KPt3AlO8 [Cm] was studied in ML-DFT-r2SCAN, where its energy of formation equals -1.28 eV/atom.